ML-r²SCAN and HSE06 predicts that Al1 In1 La2 O6 in P2_1/c, monoclinic has a static dielectric constant of 23.4. ML-r2SCAN gives Cu1 In3 Sr2 in Cm, monoclinic an estimated band gap of 0.00 eV. ML-r²SCAN+D3 predicts that Ge–Si–As–S glass (16 at.% Ge, 12 at.% Si, 8 at.% As and 64 at.% S) (remark: a learned potential made the glass) has an estimated gap without tail states of 2.44 eV. ML-r2SCAN gives WN/SiGe(001) an interface energy of -1.33 J/m². ML-r2SCAN predicts that Zr3In/Cd2SeTe(001) has an interface energy of -0.41 J/m². ML-r2SCAN gives Co1 Cu1 Ge1 K4 Pd1 in F-43m, cubic (remark: without LO-TO splitting) a highest zone-center phonon frequency of 287 cm-1. ML-HSE06 gives Sb–Te–Se glass (26 at.% Sb, 50 at.% Te and 24 at.% Se) (remark: a learned potential made the glass) an estimated gap without tail states of 1.22 eV. ML-r²SCAN+U predicts that Ca1 Ge4 O8 in R-3m, rhombohedral has a formation energy of -1.95 eV/atom. ML-r²SCAN+rVV10 gives the (110) surface of Pt2InGe in Pmmn a work function of 4.61 eV. ML-HSE06 gives Be4 In1 Li1 Mn2 Te8 in I-4m2, tetragonal an estimated band gap of 1.99 eV. ML-r2SCAN predicts that Ca3 Ir1 O6 Sc1 in R-3c, rhombohedral (remark: without LO-TO splitting) has a highest zone-center phonon frequency of 657 cm-1. ML-r2SCAN gives La2Zr2Zn3Ni in P4/mmm an estimated band gap of 0.00 eV. ML-r²SCAN+rVV10 with HSE06 band edges gives the cubic KHgF3(100)/cubic GaAs(100) heterojunction a valence offset (film less substrate) of -1.77 eV. ML-HSE06 predicts that the F6 Ir1 Na1 (11-20) surface in R-3, rhombohedral (from the bulk band edges) has an ionization energy of 9.06 eV. ML-r2SCAN predicts that the Ba4 Mg3 O18 Sr2 Te3 (115) surface in P-1, triclinic (from the bulk band edges) has an ionization energy of 5.99 eV. ML-r2SCAN gives the Ba3 Ca5 Sr4 (1-21) surface in P-1, triclinic a work function of 2.61 eV.